Predictions of a model fitted to DFT for known or invented materials

Q: What does ML-r2SCAN+rVV10 give for the (001) surface of TiSe3 (P21/m)?
A: The ionization potential (IP) is 5.11 eV.

Task: estimate the ML-r2SCAN+rVV10 result for the (001) face of AsTe3Y (P21/m, No. 11).
Answer: ionization potential (IP) 5.47 eV

Q: What does ML-r²SCAN give for the (010) face of NaO4SiTi (Pnma, No. 62)?
A: The ionization potential (IP) is 3.09 eV.

Task: estimate the ML-r2SCAN+rVV10 result for the (11-1) face of Ce2KRb3Se6 (C2, No. 5).
Answer: ionization potential (IP) 4.28 eV

Q: What does ML-r²SCAN give for the (110) face of AgO4ScSi (P4322, No. 95)?
A: The ionization potential (IP) is 5.70 eV.

Task: estimate the ML-r²SCAN result for the (010) surface of Mn2SnO5 (Cmcm).
Answer: ionization potential (IP) 6.05 eV

Task: estimate the ML-r2SCAN+rVV10 result for the (20-1) surface of BiCuW2O8 (C2/m).
Answer: ionization potential (IP) 5.64 eV

Q: What does ML-r2SCAN+rVV10 give for the (10-1) surface of Bi4TiO8 (P-1)?
A: The ionization potential (IP) is 4.93 eV.

Q: What does ML-r²SCAN give for the (111) face of Ag2F6GaNa (Fm-3m, No. 225)?
A: The ionization potential (IP) is 6.07 eV.

Q: What does ML-r²SCAN give for the (110) face of FeLaO4 (C2/c, No. 15)?
A: The ionization potential (IP) is 4.71 eV.

Q: What does ML-r²SCAN give for the (11-20) face of β-cadmium orthotellurate?
A: The ionization potential (IP) is 6.01 eV.

Q: What does ML-r2SCAN+rVV10 give for the (112) face of Ag4Cl3I (I-42m, No. 121)?
A: The ionization potential (IP) is 6.25 eV.

Task: estimate the ML-r²SCAN result for the (121) surface of KHgBr3 (Pnma).
Answer: ionization potential (IP) 6.75 eV

Task: estimate the ML-r2SCAN+rVV10 result for the (011) face of C3H7NS (P212121, No. 19).
Answer: ionization potential (IP) 5.01 eV

Q: What does ML-r2SCAN+rVV10 give for the (100) face of BiCa4I2Sb (P2/m, No. 10)?
A: The ionization potential (IP) is 3.89 eV.

Task: estimate the ML-r2SCAN+rVV10 result for the (041) surface of CsTbMgTe3 (Cmcm) (remark: 4f levels left out).
Answer: ionization potential (IP) 4.69 eV

Task: estimate the ML-r²SCAN result for the (001) face of LaLi2NpO2Se2 (P4mm, No. 99).
Answer: ionization potential (IP) 2.65 eV

Task: estimate the ML-r²SCAN result for the (10-3) face of AsO13Pb4Sn2Ta (P21, No. 4).
Answer: ionization potential (IP) 6.20 eV

Q: What does ML-r²SCAN give for the (001) face of CaCdHg2Te4 (I-42m, No. 121)?
A: The ionization potential (IP) is 5.79 eV.

Q: What does ML-r2SCAN+U+rVV10 give for the (01-12) surface of Ni3MoO6 (R-3)?
A: The ionization potential (IP) is 6.11 eV.

Q: What does ML-r2SCAN+U give for the (10-11) face of Fe2IrO28VZr11 (P3, No. 143)?
A: The ionization potential (IP) is 5.02 eV.

Task: estimate the ML-r²SCAN result for the (301) surface of Sc2Pa3GaS8O4 (I4/mmm).
Answer: ionization potential (IP) 5.98 eV

Q: What does ML-r²SCAN give for the (21-30) face of Cl3La3O6Re (P63/m, No. 176)?
A: The ionization potential (IP) is 4.44 eV.

Task: estimate the ML-r²SCAN result for the (0001) face of LiO6TaTe (P312, No. 149).
Answer: ionization potential (IP) 7.75 eV